We used a machine-learned model to estimate what the named method would give for every value below; these are not calculations or measurements. Some random noise has been added.

The ML-HSE06 hybrid DFT binding energy (positive if they attract) (between neutral defects) for a Ni–Fe defect pair (Ni_i–Fe_Al) in θ-Al2O3 is 1.8 eV.
According to ML-HSE06 hybrid DFT, the E_bind for neutral pair from neutral constituents (energy released on pairing) for substitutional Ag on the Zr site complexed with substitutional Mn on the Hf site in ordered Hf0.5Zr0.5O2 (Pc, No. 7, long-range-ordered alloy) equals 1.1 eV.
When a $\mathrm{Ge_{Mo}}$-$\mathrm{Se_{S}}$ pair in 2H-MoS$_2$ (P6$_3$/mmc) is treated with ML-HSE06 hybrid DFT, the binding energy of the complex (neutral pair from neutral constituents, > 0 is attractive) is about 0.0 eV.
In the case of the Ta_{Ga}-Scᵢ associate in zinc-blende gallium(III) antimonide (F-43m, no. 216), the pair binding energy for neutral defects (isolated defects minus complex) from ML-HSE06 hybrid DFT is 1.0 eV.
We report the ML-HSE06 hybrid DFT complex binding energy for neutral pair from neutral constituents (energy cost of separating the pair) for a nearest-neighbor V_N–Au_i pair in wurtzite gallium mononitride (P63mc, no. 186) as about 5.64 eV.
The value we adopt for the ML-HSE06 hybrid DFT defect-pair binding energy (all species neutral, positive for attraction) of monolayer molybdenum ditelluride containing Re substituting for Te and the As-on-Mo substitution as nearest neighbours is 2.3 eV.
Our ML-HSE06 hybrid DFT estimate of the pair binding energy for neutral pair from neutral constituents (positive means attraction) for C on Se's site next to interstitial Cr in zinc-blende ZnSe (F-43m) is 4.0 eV.
Modelling Mg on La's site next to interstitial Li in hexagonal La2O3 (P-3m1) with ML-HSE06 hybrid DFT, one finds that the complex binding energy (> 0 is attractive) for neutral defects is 4.72 eV.
As for Sb occupying one S site immediately neighbouring the Cr adatom in monolayer tungsten disulfide, the pair dissociation energy (energy needed to split the neutral pair into isolated neutral defects) with ML-HSE06 hybrid DFT comes out at 2.0 eV.
For the E$_{b}$ (positive if bound) for neutral pair from neutral constituents for Te-site F adjacent to a Na interstitial defect in zinc-blende CdTe, the ML-HSE06 hybrid DFT value is 0.7 eV.
The predicted binding energy (positive if they attract) (between neutral defects) for a pair made of O-site As and a vacant In site in cubic In2O3, using ML-HSE06 hybrid DFT, is 6.3 eV.
The ML-HSE06 hybrid DFT number for the binding energy (positive if they attract) (between neutral defects) of the Te-Sc pair (Te_S–Sc_Mo) in 2H-molybdenum(IV) sulfide (#194) is 0.1 eV.
The ML-HSE06 hybrid DFT number for the pairing energy (neutral defects, positive means attraction) of Be on Ge's site next to Sb on Ge's site in alpha-quartz GeO2 (P3121) is about 4.7 eV.
The ML-HSE06 hybrid DFT result for the binding energy (> 0 is attractive) for neutral defects of Ba at a substitutional site complexed with Cd at a substitutional site (Ba_C–Cd_C) in diamond (C) is 1.5 eV.
With exchange and correlation described by ML-HSE06 hybrid DFT, the binding energy (positive if they attract) (between neutral defects) for the F$_{i}$-Br$_{O}$ associate in α-SnO (No. 129) is about 1.20 eV.
When the Cr-vacancy pair (Cr_i–v_Si) in 4H-silicon carbide (P63mc, #186) is treated with ML-HSE06 hybrid DFT, the binding energy (positive if they attract) (between neutral defects) is about 9.1 eV.
Entry for Se on P's site next to vanadium on Ga's site in zinc-blende GaP (F-43m): ML-HSE06 hybrid DFT binding energy of the complex for neutral defects (energy cost of separating the pair) = about 1.1 eV.
For an interstitial N atom paired with an interstitial Pd atom in rhombohedral perovskite LAO, ML-HSE06 hybrid DFT gives the binding energy of the complex (isolated defects minus complex) for neutral pair from neutral constituents as 4.4 eV.
